Surrogate-model predictions for real and hypothetical materials (not simulated directly).

formula & space group & functional & mean interband ε2 from 800 to 2500 nm \\
\hline
orthorhombic intermetallic BaSrZn$_4$ & Imm2, orthorhombic & ML-r2SCAN & 37 \\
trigonal intermetallic Mo$_2$Fe$_3$Y & P3, trigonal & ML-r2SCAN & 51 \\
orthorhombic intermetallic YLa$_2$Al$_2$ & Cmcm, orthorhombic & ML-r2SCAN & 40 \\
tetragonal Sn$_6$Mo$_4$Os$_3$C (tin molybdenum osmium carbide) & I4/m, tetragonal & ML-r2SCAN & 32 \\
monoclinic intermetallic Tm$_4$Mg$_3$Rh$_2$ & P2/m, monoclinic & ML-r2SCAN & 41 \\
tetragonal LaSi$_2$ (lanthanum silicide) & I4$_1$/amd, tetragonal & ML-r2SCAN & 35 \\
orthorhombic La$_6$Bi$_5$Ge (lanthanum bismuth germanide) & Cmmm, orthorhombic & ML-r2SCAN & 14 \\
orthorhombic intermetallic Ga$_2$CuSn$_6$Pt$_3$ & Cmmm, orthorhombic & ML-r2SCAN+rVV10 & 50 \\